According to ML-DFT-r2SCAN, cubic Tb4NiIn (F-43m, cubic) has a reflectance (dip in reflectance) of 49.8 %.

At the ML-DFT-r2SCAN level, tetragonal Al2CoIr9Rh4 (P4/mmm, tetragonal) shows a reflectance (dip in reflectance) of 67.4 %.

According to ML-DFT-r2SCAN, tetragonal Mg2MoRh3 (P4/mmm, tetragonal) has a reflectance (dip in reflectance) of 53.6 %.

At the ML-DFT-r2SCAN level, tetragonal V5K4Pt (P4/mnc, tetragonal) shows a reflectance (dip in reflectance) of 39.4 %.

At the ML-DFT-r2SCAN level, tetragonal HfTa2O6 (P4mm, tetragonal) shows a reflectance (dip in reflectance) of 7.7 %.

At the ML-DFT-r2SCAN level, YCoAl4 (Pmma) shows a reflectance (dip in reflectance) of 51.4 %.

At the ML-DFT-r2SCAN level, tetragonal Pt6GaSn (P4/mmm, tetragonal) shows a reflectance (dip in reflectance) of 57.8 %.

According to ML-DFT-r2SCAN, orthorhombic Co3Pt (Pmmm, orthorhombic) has a reflectance (dip in reflectance) of 60.4 %.

At the ML-DFT-r2SCAN level, monoclinic La3Cu2Ga4 (C2/m, monoclinic) shows a reflectance (dip in reflectance) of 47.9 %.

According to ML-DFT-r2SCAN, cubic Mn2CuBi3W6 (F-43m, cubic) has a reflectance (dip in reflectance) of 50.1 %.

At the ML-DFT-r2SCAN level, tetragonal Hf2HgAu (P4/mmm, tetragonal) shows a reflectance (dip in reflectance) of 38.2 %.

At the ML-DFT-r2SCAN level, Sc3FeSi7 (Cmcm) shows a reflectance (dip in reflectance) of 50.5 %.

According to ML-DFT-r2SCAN, monoclinic Ba3Au4Sn2 (C2/m, monoclinic) has a reflectance (dip in reflectance) of 36.7 %.

At the ML-DFT-r2SCAN level, monoclinic Ti8C4Bi (C2/m, monoclinic) shows a reflectance (dip in reflectance) of 41.0 %.

At the ML-DFT-r2SCAN level, orthorhombic Ca4Mn2Al3Ni2Rh5 (C222, orthorhombic) shows a reflectance (dip in reflectance) of 47.6 %.

At the ML-DFT-r2SCAN level, monoclinic Ca2PtSi2 (C2/m, monoclinic) shows a reflectance (dip in reflectance) of 37.6 %.

According to ML-DFT-r2SCAN, Hf2MnGa (P4/mmm) has a reflectance (dip in reflectance) of 52.1 %.

According to ML-DFT-r2SCAN, cubic Zn3Co4Pb13 (Pm-3n, cubic) has a reflectance (dip in reflectance) of 61.9 %.

According to ML-DFT-r2SCAN, tetragonal MnIrNiAl (I-4m2, tetragonal) has a reflectance (dip in reflectance) of 52.8 %.

According to ML-DFT-r2SCAN, monoclinic Ba3Ni2Au4 (C2/m, monoclinic) has a reflectance (dip in reflectance) of 43.0 %.

At the ML-DFT-r2SCAN level, CaAs4Au (F-43m) shows a reflectance (dip in reflectance) of 36.8 %.

At the ML-DFT-r2SCAN level, tetragonal Y5Tl3 (I4/mcm, tetragonal) shows a reflectance (dip in reflectance) of 33.1 %.

At the ML-DFT-r2SCAN level, rhombohedral YNiRh2Ga4 (R-3m, rhombohedral) shows a reflectance (dip in reflectance) of 40.1 %.

According to ML-DFT-r2SCAN, Y2AgP (Amm2) has a reflectance (dip in reflectance) of 33.3 %.

According to ML-DFT-r2SCAN, tetragonal YSbS (I4/mmm, tetragonal) has a reflectance (dip in reflectance) of 30.0 %.

According to ML-DFT-r2SCAN, tetragonal YCuPtGa2 (P4/nmm, tetragonal) has a reflectance (dip in reflectance) of 37.9 %.

At the ML-DFT-r2SCAN level, tetragonal Mn2SbO6 (P4_2/mnm, tetragonal) shows a reflectance (dip in reflectance) of 11.1 %.

According to ML-DFT-r2SCAN, orthorhombic Ba2Ag3Al5 (Ibam, orthorhombic) has a reflectance (dip in reflectance) of 45.0 %.

According to ML-DFT-r2SCAN, cubic RhFe4Bi12 (Im-3, cubic) has a reflectance (dip in reflectance) of 60.2 %.

According to ML-DFT-r2SCAN, hexagonal DyAuIn (P-62m, hexagonal) has a reflectance (dip in reflectance) of 46.8 %.

According to ML-DFT-r2SCAN, cubic SrRhCu4 (F-43m, cubic) has a reflectance (dip in reflectance) of 53.2 %.

At the ML-DFT-r2SCAN level, TaRu2Cu (P4/mmm) shows a reflectance (dip in reflectance) of 53.7 %.